Machine-learning estimates, not calculations

* LaSb5O12(10-14) [R-3m] covered by TiSi(110) [Pnma]: estimated r2SCAN+rVV10 (remark: this method failed a lab check: work of separation) work per unit area to separate the interface into two free surfaces 2.44 J/m²
* ZrGe(001) [Pnma] covered by Lu(0001) [P6_3/mmc]: estimated r2SCAN+rVV10 work per unit area to separate the interface into two free surfaces 2.78 J/m²
* Im-3m Na(110) on P63/mmc Hf(10-11): estimated r2SCAN+rVV10 work per unit area to separate the interface into two free surfaces 1.19 J/m²
* Pnnm CuSe2(001) on P6/mmm AlB2(10-12): estimated r2SCAN+rVV10 work per unit area to separate the interface into two free surfaces 2.16 J/m²
* KMgF3(110) [Pm-3m] covered by Si(110) [Fd-3m]: estimated r2SCAN+rVV10 work per unit area to separate the interface into two free surfaces 0.88 J/m²
* ZrTe3(001) [P2_1/m] covered by K(100) [Im-3m]: estimated r2SCAN+rVV10 work per unit area to separate the interface into two free surfaces 1.04 J/m²
* LaZn5(10-10) [P6/mmm] covered by Nb3S4(10-10) [P6_3/m]: estimated r2SCAN+rVV10 work per unit area to separate the interface into two free surfaces 1.63 J/m²
* PtCoO2(01-12) [R-3m] covered by WSi2(101) [I4/mmm]: estimated r2SCAN+rVV10 work per unit area to separate the interface into two free surfaces 2.6 J/m²
* AlB2(10-11) [P6/mmm] covered by Ta(111) [Im-3m]: estimated r2SCAN+rVV10 work per unit area to separate the interface into two free surfaces 4.47 J/m²
* Nb3Sn(111) [Pm-3n] covered by Ir2P(111) [Fm-3m]: estimated r2SCAN+rVV10 work per unit area to separate the interface into two free surfaces 4.65 J/m²
* TaMoN(001) [P4/nmm] covered by Cr(110) [Im-3m]: estimated r2SCAN+rVV10 work per unit area to separate the interface into two free surfaces 2.83 J/m²
* Pt(111) [Fm-3m] covered by BaNb4O6(001) [P4/mmm]: estimated r2SCAN+rVV10 work per unit area to separate the interface into two free surfaces 2.45 J/m²
* InSe(0001) [P6_3/mmc] covered by V(100) [Im-3m]: estimated r2SCAN+rVV10 (remark: this method failed a lab check: work of separation) work per unit area to separate the interface into two free surfaces 1.94 J/m²
* AlP(110) [F-43m] covered by ZrSi(010) [Cmcm]: estimated r2SCAN+rVV10 (remark: this method failed a lab check: work of separation) work per unit area to separate the interface into two free surfaces 1.34 J/m²
* CdZnTe2(100) [P-4m2] [zincblende (110)] covered by CuSe2(010) [Pnnm]: estimated r2SCAN+rVV10 (remark: this method failed a lab check: work of separation) work per unit area to separate the interface into two free surfaces 0.28 J/m²
* ZnS(111)A [F-43m] covered by YI3(0001) [R-3]: estimated r2SCAN+rVV10 work per unit area to separate the interface into two free surfaces 0.48 J/m²
* CrB(111) [Cmcm] covered by YGe3(010) [Cmcm]: estimated r2SCAN+rVV10 work per unit area to separate the interface into two free surfaces 2.89 J/m²
* PtCoO2(0001) [R-3m] covered by LiTl(111) [Pm-3m]: estimated r2SCAN+rVV10 work per unit area to separate the interface into two free surfaces 3.84 J/m²
* Ti2GaC(0001) [P6_3/mmc] covered by HfB12(100) [Fm-3m]: estimated r2SCAN+rVV10 work per unit area to separate the interface into two free surfaces 5.23 J/m²
* SrGeTeO6(0001) [P312] covered by CuGaS2(101) [I-42d]: estimated r2SCAN+rVV10 work per unit area to separate the interface into two free surfaces 0.47 J/m²
* Ru(10-10) [P6_3/mmc] covered by AlB2(10-11) [P6/mmm]: estimated r2SCAN+rVV10 work per unit area to separate the interface into two free surfaces 4.18 J/m²
* C2/m CoGe(100) on Fm-3m Yb(111): estimated r2SCAN+rVV10 work per unit area to separate the interface into two free surfaces 2.58 J/m²
* LaPd3(110) [Pm-3m] covered by Hf3AlN(001) [Cmcm]: estimated r2SCAN+rVV10 work per unit area to separate the interface into two free surfaces 3.8 J/m²
* Cu3Sn(100) [Pmmn] covered by Pt3Si(110) [C2/m]: estimated r2SCAN+rVV10 work per unit area to separate the interface into two free surfaces 2.99 J/m²
* NaH(100) [Fm-3m] covered by LiTl(110) [Pm-3m]: estimated r2SCAN+rVV10 (remark: this method failed a lab check: work of separation) work per unit area to separate the interface into two free surfaces 0.45 J/m²
* Rb2O(110) [Fm-3m] covered by KLuS2(10-14) [R-3m]: estimated r2SCAN+rVV10 work per unit area to separate the interface into two free surfaces 0.76 J/m²
* K2O(111) [Fm-3m] covered by TaO2(100) [P4_2/mnm]: estimated r2SCAN+rVV10 (remark: this method failed a lab check: work of separation) work per unit area to separate the interface into two free surfaces 0.48 J/m²
* Cmce Ga(111) on Fm-3m ZrN(100): estimated r2SCAN+rVV10 work per unit area to separate the interface into two free surfaces 1.57 J/m²
* Ta3I7(001) [Cmce] covered by TaP(001) [I4_1md]: estimated r2SCAN+rVV10 (remark: this method failed a lab check: work of separation) work per unit area to separate the interface into two free surfaces 1.14 J/m²
* BaHCl(001) [P4/nmm] covered by ZrTe3(001) [P2_1/m]: estimated r2SCAN+rVV10 (remark: this method failed a lab check: work of separation) work per unit area to separate the interface into two free surfaces 0.25 J/m²
* molybdenum disilicide-type MoSi2(110)–La(001) interface: estimated r2SCAN+rVV10 (remark: this method has passed no lab check, and failed one on pairs that react) reversible work per unit area to separate the interface into two free surfaces 2.58 J/m²
* Ba2NF(01-12) [R-3m] covered by Hf5Si3(0001) [P6_3/mcm]: estimated r2SCAN+rVV10 (remark: this method failed a lab check: work of separation) work per unit area to separate the interface into two free surfaces 1.84 J/m²